Estimates for ideal, clean interfaces

CaF2(111) [Fm-3m] with a TiTe2(0001) [P-3m1] overlayer was studied in surrogate r²SCAN+rVV10 (remark: this method failed a lab check: work of separation), where its W_sep equals 0.27 J/m².
Pm-3m TiRu(100) on P-43m Cu3VSe4(100) was studied in surrogate r²SCAN+rVV10 (remark: this method failed a lab check: work of separation), where its W_sep equals 2.36 J/m².
Within surrogate r²SCAN+rVV10, ZrSe3(001) [P2_1/m] with a TlBr(110) [Pm-3m] overlayer is found to have a W_sep of 0.35 J/m².
Within surrogate r²SCAN+rVV10, MgF2(101) [P4_2/mnm] with an Ir(100) [Fm-3m] overlayer (remark: this method failed a lab check: work of separation) is found to have a W_sep of 0.7 J/m².
Within surrogate r²SCAN+rVV10, C2/m TaTe2(20-1) on I4/mmm Ba2PbO4(112) (remark: this method failed a lab check: work of separation) is found to have a W_sep of 0.41 J/m².
Fd-3m Si(110) on Fm-3m KBr(100) was studied in surrogate r²SCAN+rVV10, where its W_sep equals 0.24 J/m².
Within surrogate r²SCAN+rVV10, Sb2Te2Se(0001) [R-3m] with a Pt6Si5(001) [P2_1/m] overlayer (remark: this method failed a lab check: work of separation) is found to have a W_sep of 1 J/m².
Within surrogate r²SCAN+rVV10, I4/mcm Zr2Ni(101) on F-43m NbRuSb(110) (remark: this method failed a lab check: work of separation) is found to have a W_sep of 3.47 J/m².